Machine-learning estimates, not calculations

When BiTi8O7 (010) with a Cu3Sn (021) overlayer is calculated with estimated r2SCAN+rVV10, the interfacial work of separation is 1.54 J/m².

We ran estimated r2SCAN+rVV10 on Ba2ZrS4 (101) with a Ni3Si (110) overlayer (remark: this method failed a lab check: work of separation) and found that its interfacial work of separation is 1.4 J/m².

We ran estimated r2SCAN+rVV10 on P4/mmm TiAl(110) on Pbam Ru5Si3(100) and found that its interfacial work of separation is 4.8 J/m².

When Fm-3m Al(111) on Pm-3m ZrRh3(100) is calculated with estimated r2SCAN+rVV10, the interfacial work of separation is 5.27 J/m².

When P63/mmc Hf(10-11) on Pm-3m Ni3Ge(111) is calculated with estimated r2SCAN+rVV10, the interfacial work of separation is 4.32 J/m².

We ran estimated r2SCAN+rVV10 on a Cu3Au (111) coating on Si-terminated A15-structured Mo3Si (110) (remark: this method has passed no lab check, and failed one on pairs that react) and found that its interfacial work of separation is 2.81 J/m².

When MgAg (111) with an Ir3Si (101) overlayer is calculated with estimated r2SCAN+rVV10, the interfacial work of separation is 3 J/m².

When Nb6C5 (110) with a Na (110) overlayer is calculated with estimated r2SCAN+rVV10, the interfacial work of separation is 1.4 J/m².

We ran estimated r2SCAN+rVV10 on K (111) with an YbIn (100) overlayer and found that its interfacial work of separation is 0.98 J/m².

When Cd(0001) on TaB(101) (CrB structure) is calculated with estimated r2SCAN+rVV10 (remark: this method has passed no lab check, and failed one on pairs that react), the interfacial work of separation is 2.22 J/m².

We ran estimated r2SCAN+rVV10 on R-3c InF3(01-12) on P42/mnm CoF2(100) and found that its interfacial work of separation is 0.83 J/m².

We ran estimated r2SCAN+rVV10 on Ba3GeO (010) with a CdO (100) overlayer and found that its interfacial work of separation is 0.95 J/m².

We ran estimated r2SCAN+rVV10 on AgI (110) with an Au (110) overlayer (remark: this method failed a lab check: work of separation) and found that its interfacial work of separation is 0.94 J/m².

We ran estimated r2SCAN+rVV10 on a Mo (110) coating on rhenium diboride-structured ReB2 (10−10) (remark: this method has passed no lab check, and failed one on pairs that react) and found that its interfacial work of separation is 5.61 J/m².

When ScPt (111) with a CoSn2 (100) overlayer is calculated with estimated r2SCAN+rVV10, the interfacial work of separation is 2.6 J/m².

When Cmcm NbB(010) on Fm-3m Al(100) is calculated with estimated r2SCAN+rVV10, the interfacial work of separation is 3.7 J/m².

When triclinic HfZrO4 (101) [baddeleyite (-101)] with an AgScSe2 (10-10) overlayer is calculated with estimated r2SCAN+rVV10, the interfacial work of separation is 1.43 J/m².

When P-3m1 La2O2S(0001) on Fm-3m K2SnCl6(110) is calculated with estimated r2SCAN+rVV10, the interfacial work of separation is 0.22 J/m².

When Rh (110) with a Pd (100) overlayer is calculated with estimated r2SCAN+rVV10, the interfacial work of separation is 3.82 J/m².

We ran estimated r2SCAN+rVV10 on P213 CoSi(100) on P63/mmc Nd(0001) and found that its interfacial work of separation is 3.35 J/m².

When CaAg (010) with a Fe4N (111) overlayer is calculated with estimated r2SCAN+rVV10, the interfacial work of separation is 2.18 J/m².

We ran estimated r2SCAN+rVV10 on NdCuS2 (001) with an YVO4 (100) overlayer and found that its interfacial work of separation is 0.81 J/m².

When Pnna SnWO4(010) on Pmc21 InGaN2(010) [wurtzite (10-10)] is calculated with estimated r2SCAN+rVV10, the interfacial work of separation is 1.06 J/m².

When PbClF (001) with a Ca4Al6O13 (100) overlayer is calculated with estimated r2SCAN+rVV10, the interfacial work of separation is 0.37 J/m².